Compound	Symmetry	System	Theory	Remark	Result
InAs0.0625P0.9375/In0.5625Al0.4375As, strained to InP (001)	-	-	ML-HSE06+SOC	this method failed a lab check	conduction band offset Ec(In0.5625Al0.4375As) − Ec(InAs0.0625P0.9375) 0.17 eV
ScGaO3	R3c	-	ML-r²SCAN	-	compression modulus 199 GPa
R-3c NdAlO3(10-11) on Cmcm CaSO4(010)	-	-	ML-r2SCAN+rVV10	this method failed a lab check	W_sep 0.88 J m-2
NaLaP2O7	P2_1	-	ML-r²SCAN	-	static relative permittivity 8.7
Sc(ClO3)3	P6_3	O_i center	ML-HSE06	further charges may be stable	(+/0) thermodynamic transition level above the valence band edge 1.61 eV
AgMg(110) on Hf-ended SrHfO3(101) (orthorhombic perovskite structure)	-	-	ML-r2SCAN+rVV10 with HSE06 band edges	-	Ec − EF at the interface 1.94 eV
a-H0.55Si0.26N0.12O0.07 (ρ = 1.978 g/cm³)	-	-	ML-r2SCAN+rVV10	a learned potential made the glass	Young's modulus 49.6 GPa
KInWF6	P-31c	-	ML-r2SCAN+U	-	mh* 3.5 mₑ